Surrogate-model predictions

Compound & Functional & Remark & Result \\
\hline
orthorhombic ScSi(001) with a Cu3Au-type NbIr$_{3}$(100) overlayer & ML-predicted r2SCAN+rVV10 & - & ideal work of separation (W$_{sep}$) 4.9 J m-2 \\
monoclinic NdSe$_{2}$(100) with a tetragonal LaOCl(001) overlayer & ML-predicted r2SCAN+rVV10 & - & ideal work of separation (W$_{sep}$) 0.8 J m-2 \\
hexagonal TaB$_{2}$(10$\bar{1}$1) with an orthorhombic Y$_{4}$C$_{5}$(010) overlayer & ML-predicted r2SCAN+rVV10 & - & ideal work of separation (W$_{sep}$) 2.4 J m-2 \\
cubic NbRuSb(100) with a tetragonal Ba$_{2}$CaWO$_{6}$(110) overlayer & ML-predicted r2SCAN+rVV10 & - & ideal work of separation (W$_{sep}$) 1.6 J m-2 \\
MgCu2-type HfMo$_{2}$(100) with a tetragonal Mo$_{2}$B(001) overlayer & ML-predicted r2SCAN+rVV10 & - & ideal work of separation (W$_{sep}$) 5.7 J m-2 \\
hexagonal AuSn(0001) with a tetragonal Sn(110) overlayer & ML-predicted r2SCAN+rVV10 & - & ideal work of separation (W$_{sep}$) 1.8 J m-2 \\
tetragonal Cu$_{2}$HgSiTe$_{4}$(001) with a rhombohedral CuFeO$_{2}$(01$\bar{1}$2) overlayer & ML-predicted r2SCAN+rVV10 & - & ideal work of separation (W$_{sep}$) 0.7 J m-2 \\
P63/mmc Ta4AlC3(0001) on Pnnm CaBr2(100) & ML-predicted r2SCAN+rVV10 & this method failed a lab check: work of separation & ideal work of separation (W$_{sep}$) 0.9 J m-2 \\
cubic CsPbBr$_{3}$(110) with a cubic Mo$_{3}$Ge(110) overlayer & ML-predicted r2SCAN+rVV10 & this method failed a lab check: work of separation & ideal work of separation (W$_{sep}$) 1.6 J m-2 \\
tetragonal MgF$_{2}$(101) with a Co2Si-type Ni$_{2}$Ge(101) overlayer & ML-predicted r2SCAN+rVV10 & this method failed a lab check: work of separation & ideal work of separation (W$_{sep}$) 0.5 J m-2 \\
Pd(001) on TiAl-ended Ti3AlN(111) (antiperovskite structure) & ML-predicted r2SCAN+rVV10 & this method has passed no lab check, and failed one on pairs that react & separation work 5.2 J m-2 \\
cubic BAs(110) with a face-centered cubic Rh(110) overlayer & ML-predicted r2SCAN+rVV10 & this method failed a lab check: work of separation & ideal work of separation (W$_{sep}$) 3.9 J m-2 \\